Predictions of a model fitted to DFT for real and hypothetical materials (not first-principles results):

At the ML model of the study of a defect (r2SCAN, against HSE06's band edges) level, interstitial H in SiO2 in C2/c (remark: further charges may be stable) shows a ΔEf of the defect at midgap under optimal growth conditions for its formation of 1.98 eV.